ML estimates for possibly hypothetical materials (not calculations).

Calculations on the (0001) surface plane of trigonal SrS (strontium sulfide) (space group P3̄c1) with ML-r2SCAN+rVV10 yield an ionization potential (IP) of 5.08 eV. With ML-r2SCAN, we obtain for a cubic Sc₂GeS₄(100) slab (space group Fd3̄m) an ionization potential (IP) of 5.11 eV. With ML-r2SCAN, we obtain for the (011̄2) surface plane of rhombohedral KCaCl₃ (potassium calcium chloride) (space group R3̄) an ionization potential (IP) of 6.95 eV. With ML-r2SCAN+rVV10, we obtain for the (011) surface plane of orthorhombic BeAg₂Te₂ (beryllium silver telluride) (space group Pnma) an ionization potential (IP) of 5.09 eV. Calculations on an orthorhombic AsSF(010) slab (space group P2₁2₁2₁) with ML-r2SCAN+rVV10 yield an ionization potential (IP) of 6.44 eV. With ML-r2SCAN, we obtain for the (100) surface of BiYNb2O2N4 (space group Pmc21) an ionization potential (IP) of 4.51 eV. With ML-r2SCAN+rVV10, we obtain for the (001) surface plane of monoclinic Mg₃Zn₅I₁₆ (magnesium zinc iodide) (space group P2/m) an ionization potential (IP) of 6.51 eV. With ML-r2SCAN+rVV10, we obtain for the (101) surface of Cs3Eu2I2Br5 (space group I4/mmm) an ionization potential (IP) of 2.85 eV. With ML-r2SCAN, we obtain for the (0001) surface plane of rhombohedral K₄CdP₂ (potassium cadmium phosphide) (space group R3̄m) an ionization potential (IP) of 2.59 eV. With ML-r2SCAN, we obtain for the (010) surface plane of orthorhombic TlZr₃N₅ (thallium zirconium nitride) (space group Cmcm) an ionization potential (IP) of 4.70 eV. With ML-r2SCAN+rVV10, we obtain for the (001) surface of HgCdAsI (space group Pmma) an ionization potential (IP) of 5.70 eV. With ML-r2SCAN, we obtain for the (0001) surface plane of rhombohedral Y₃ScO₆ (yttrium scandium oxide) (space group R3̄) an ionization potential (IP) of 4.46 eV. Calculations on an orthorhombic HAsS₃(001) slab (space group Pnma) with ML-r2SCAN+D4 yield an ionization potential (IP) of 5.87 eV. Calculations on a triclinic Zr₆MnBr₈Cl₄(001) slab (space group P1̄) with ML-r2SCAN yield an ionization potential (IP) of 4.09 eV. With ML-r2SCAN, we obtain for the (110) surface plane of monoclinic BiAgBr₄ (bismuth silver bromide) (space group P2₁/c) an ionization potential (IP) of 6.69 eV. With ML-r2SCAN, we obtain for the (100) surface of CaLa2WO7 (space group P21/c) an ionization potential (IP) of 4.94 eV. With ML-r2SCAN+U, we obtain for an orthorhombic BeGeN₂(010) slab (space group Pna2₁) an ionization potential (IP) of 6.28 eV. With ML-r2SCAN+rVV10, we obtain for the (110) surface plane of cubic Ba₄Al₆O₁₃ (barium aluminum oxide) (space group I4̄3m) an ionization potential (IP) of 3.96 eV. With ML-r2SCAN, we obtain for a monoclinic BeSiB₂S₆(100) slab (space group C2) an ionization potential (IP) of 6.17 eV. With ML-r2SCAN, we obtain for a rhombohedral ZnSiO₃(0001) slab (space group R3̄) an ionization potential (IP) of 6.10 eV. Calculations on an orthorhombic GaGeCN(100) slab (space group Pmm2) with ML-r2SCAN+rVV10 yield an ionization potential (IP) of 5.28 eV. With ML-r2SCAN+U+rVV10, we obtain for a monoclinic HfSb₂O₇(314̄) slab (space group C2/c) an ionization potential (IP) of 7.48 eV. Calculations on a tetragonal Bi₃₁RuO₃₂Se₁₆(001) slab (space group P4mm) with ML-r2SCAN yield an ionization potential (IP) of 4.52 eV. Calculations on the (111̄) surface plane of monoclinic KLa₅V₂O₁₃ (potassium lanthanum vanadium oxide) (space group C2/m) with ML-r2SCAN yield an ionization potential (IP) of 5.45 eV. Calculations on the (111̄) surface plane of monoclinic Li₂HfO₃ (lithium hafnium oxide) (space group C2/c) with ML-r2SCAN yield an ionization potential (IP) of 5.87 eV. With ML-r2SCAN, we obtain for the (110) surface plane of tetragonal CdHgS₂ (cadmium mercury sulfide) (space group I4̄2d) an ionization potential (IP) of 6.06 eV. Calculations on the (110) surface plane of orthorhombic NaCu₂VO₄ (sodium copper vanadium oxide) (space group Pmn2₁) with ML-r2SCAN yield an ionization potential (IP) of 4.11 eV. With ML-r2SCAN, we obtain for a monoclinic BeSiSbN(310) slab (space group Cc) an ionization potential (IP) of 4.84 eV. Calculations on an orthorhombic CSn₂O₆(311) slab (space group Pbcn) with ML-r2SCAN yield an ionization potential (IP) of 7.42 eV. With ML-r2SCAN+U+rVV10, we obtain for a triclinic (VO)₂(SO₄)₂·H₂O(010) slab (space group P1̄) an ionization potential (IP) of 6.96 eV. With ML-r2SCAN+rVV10, we obtain for the (100) surface plane of tetragonal K₃Mg₂Cl₇ (potassium magnesium chloride) (space group I4/mmm) an ionization potential (IP) of 6.76 eV. Calculations on a triclinic TbMoO₄Br(010) slab (space group P1̄) with ML-r2SCAN (remark: 4f levels left out) yield an ionization potential (IP) of 7.57 eV.